Estimates from a network trained on simulations (not first-principles results)

* Ga₀.₆₈₇₅Al₀.₃₁₂₅As/Ga₀.₅₆₂₅In₀.₄₃₇₅P heterojunction, pseudomorphic on GaAs(001): ML-HSE06 + spin-orbit coupling (remark: this method failed a lab check) E_v(Al₀.₃₁₂₅Ga₀.₆₈₇₅As) - E_v(In₀.₄₃₇₅Ga₀.₅₆₂₅P) 0.29 eV
* In₀.₅Ga₀.₅As₀.₅₆₂₅Sb₀.₄₃₇₅/Ga₀.₁₈₇₅Al₀.₈₁₂₅Sb heterojunction, pseudomorphic on In₀.₇₅Al₀.₂₅As(001): ML-HSE06 + spin-orbit coupling (remark: this method failed a lab check) E_v(In₀.₅Ga₀.₅As₀.₅₆₂₅Sb₀.₄₃₇₅) - E_v(Al₀.₈₁₂₅Ga₀.₁₈₇₅Sb) 0.01 eV
* Ga₀.₁₂₅In₀.₈₇₅As/Mg₀.₈₇₅Zn₀.₁₂₅Se heterojunction, pseudomorphic on In₀.₃₇₅Al₀.₆₂₅As(110): ML-HSE06 + spin-orbit coupling (remark: this method failed a lab check) E_v(In₀.₈₇₅Ga₀.₁₂₅As) - E_v(Zn₀.₁₂₅Mg₀.₈₇₅Se) 1.91 eV
* AlAs0.625P0.375/In0.375Ga0.625As0.25P0.75 on GaAs(001): ML-HSE06 + spin-orbit coupling (remark: this method failed a lab check) E_v(AlAs₀.₆₂₅P₀.₃₇₅) - E_v(In₀.₃₇₅Ga₀.₆₂₅As₀.₂₅P₀.₇₅) -0.38 eV
* AlSb₀.₇₅As₀.₂₅/GaSb₀.₈₇₅As₀.₁₂₅ heterojunction, pseudomorphic on GaSb(110): ML-HSE06 + spin-orbit coupling (remark: this method failed a lab check) E_v(AlAs₀.₂₅Sb₀.₇₅) - E_v(GaAs₀.₁₂₅Sb₀.₈₇₅) -0.51 eV
* Mg₀.₃₁₂₅Cd₀.₆₈₇₅S/InP heterojunction, pseudomorphic on InP(001): ML-HSE06 + spin-orbit coupling (remark: this method failed a lab check) E_v(Cd₀.₆₈₇₅Mg₀.₃₁₂₅S) - E_v(InP) -1.12 eV
* Si0.6875Ge0.3125/Si0.125Ge0.875 on Si0.75Ge0.25(001): ML-HSE06 + spin-orbit coupling (remark: this method failed a lab check) E_v(Si₀.₆₈₇₅Ge₀.₃₁₂₅) - E_v(Si₀.₁₂₅Ge₀.₈₇₅) -0.60 eV
* In₀.₉₃₇₅Al₀.₀₆₂₅As₀.₅₆₂₅P₀.₄₃₇₅/InP₀.₈₁₂₅As₀.₁₈₇₅ heterojunction, pseudomorphic on InP(001): ML-HSE06 + spin-orbit coupling (remark: this method failed a lab check) E_v(In₀.₉₃₇₅Al₀.₀₆₂₅As₀.₅₆₂₅P₀.₄₃₇₅) - E_v(InAs₀.₁₈₇₅P₀.₈₁₂₅) 0.18 eV
* GaAs/Zn0.0625Cd0.9375S on GaAs(110): ML-HSE06 + spin-orbit coupling (remark: this method failed a lab check) E_v(GaAs) - E_v(Zn₀.₀₆₂₅Cd₀.₉₃₇₅S) 1.33 eV
* InSb₀.₀₆₂₅As₀.₉₃₇₅/AlSb₀.₃₁₂₅As₀.₆₈₇₅ heterojunction, pseudomorphic on InAs(001): ML-HSE06 + spin-orbit coupling (remark: this method failed a lab check) E_v(InAs₀.₉₃₇₅Sb₀.₀₆₂₅) - E_v(AlAs₀.₆₈₇₅Sb₀.₃₁₂₅) 0.07 eV
* MgS/In₀.₇₅Al₀.₁₈₇₅Ga₀.₀₆₂₅P heterojunction, pseudomorphic on InAs(001): ML-HSE06 + spin-orbit coupling (remark: this method failed a lab check) E_v(MgS) - E_v(In₀.₇₅Al₀.₁₈₇₅Ga₀.₀₆₂₅P) -1.70 eV
* InP/In₀.₅₆₂₅Al₀.₁₈₇₅Ga₀.₂₅As heterojunction, pseudomorphic on GaAs(001): ML-HSE06 + spin-orbit coupling (remark: this method failed a lab check) E_v(InP) - E_v(In₀.₅₆₂₅Al₀.₁₈₇₅Ga₀.₂₅As) -0.39 eV
* In₀.₁₈₇₅Ga₀.₈₁₂₅As₀.₆₂₅P₀.₃₇₅/Al₀.₃₇₅Ga₀.₆₂₅As₀.₇₅Sb₀.₂₅ heterojunction, pseudomorphic on InP(001): ML-HSE06 + spin-orbit coupling (remark: this method failed a lab check) E_v(In₀.₁₈₇₅Ga₀.₈₁₂₅As₀.₆₂₅P₀.₃₇₅) - E_v(Al₀.₃₇₅Ga₀.₆₂₅As₀.₇₅Sb₀.₂₅) -0.08 eV
* In₀.₈₇₅Al₀.₀₆₂₅Ga₀.₀₆₂₅As/CdSe₀.₆₂₅S₀.₃₇₅ heterojunction, pseudomorphic on Cd₀.₆₈₇₅Mg₀.₃₁₂₅Se(001): ML-HSE06 + spin-orbit coupling (remark: this method failed a lab check) E_v(In₀.₈₇₅Al₀.₀₆₂₅Ga₀.₀₆₂₅As) - E_v(CdS₀.₃₇₅Se₀.₆₂₅) 0.92 eV
* Ga₀.₃₁₂₅In₀.₆₈₇₅Sb/Ga₀.₀₆₂₅Al₀.₉₃₇₅Sb heterojunction, pseudomorphic on In₀.₇₅Ga₀.₂₅Sb(001): ML-HSE06 + spin-orbit coupling (remark: this method failed a lab check) E_v(In₀.₆₈₇₅Ga₀.₃₁₂₅Sb) - E_v(Al₀.₉₃₇₅Ga₀.₀₆₂₅Sb) 0.26 eV
* Ge/In0.6875Ga0.3125P on GaAs(001): ML-HSE06 + spin-orbit coupling (remark: this method failed a lab check) E_v(Ge) - E_v(In₀.₆₈₇₅Ga₀.₃₁₂₅P) 0.90 eV